Source of all values: a machine-learned model estimating the named method's output, not calculations or measurements. Some random noise has been added.

The pair binding energy for neutral defects (energy released on pairing) that ML-HSE06 hybrid DFT assigns to a Ru dopant on a Sc site neighboring an Ag dopant on a Sc site in C-type Sc₂O₃ is 0.7 eV.
ML-HSE06 hybrid DFT | the As–Al complex ($\mathrm{As_{O}}$–$\mathrm{Al_{Hf}}$) in ordered Hf$_{0.5}$Zr$_{0.5}$O$_2$ (Pc, No. 7, modeled as an ordered alloy) | binding energy (positive if they attract) (between neutral defects) | 2.5 eV
For a V_F-Ti_i pair in calcium fluoride (Fm-3m, cubic), the binding energy (positive if they attract) (between neutral defects) at the ML-HSE06 hybrid DFT level of theory is 0.4 eV.
The ML-HSE06 hybrid DFT result for the binding energy (positive if they attract) (between neutral defects) of the Cr_Ga–O_Sb complex in GaSb (gallium antimonide) is 1.0 eV.
System: an O interstitial complexed with the As vacancy (O_i–V_As) in zinc-blende gallium(III) arsenide (F-43m); functional: ML-HSE06 hybrid DFT; Eb for neutral defects (positive if bound): 3.7 eV.
Method: ML-HSE06 hybrid DFT; property: binding energy (positive if they attract) (between neutral defects); structure: B_{Sc}–Ag_{Sc} in cubic scandium oxide (Ia-3, cubic); value: 0.56 eV.
The ML-HSE06 hybrid DFT functional places the pairing energy for neutral pair from neutral constituents (positive = bound) for the complex formed by an interstitial sulfur atom and an interstitial cobalt atom in diamond (carbon) at 6.5 eV.
Density functional theory with ML-HSE06 hybrid DFT puts the complex binding energy for neutral pair from neutral constituents (isolated defects minus complex) for Be on Zn's site next to Pt on Ga's site in InGaZnO4 (P2/m, an ordered alloy) at about 1.1 eV.
With exchange and correlation described by ML-HSE06 hybrid DFT, the Eb (positive means attraction) for neutral defects for Ru_i–Sc_i in rhombohedral perovskite lanthanum aluminate is 1.50 eV.
For a pair made of the Se vacancy and Hf at the W position in 2H-WSe2, the binding energy (positive if they attract) (between neutral defects) at the ML-HSE06 hybrid DFT level of theory is 0.21 eV.
Using ML-HSE06 hybrid DFT, we find that the binding energy (positive if they attract) (between neutral defects) for Ag on Al's site next to Ta on Al's site in zinc-blende AlAs (F-43m) is 2.2 eV.
ML-HSE06 hybrid DFT predicts the association energy for neutral defects (positive = bound) for H replacing O neighboring a missing Ti atom in rutile titanium dioxide to be about 4.2 eV.
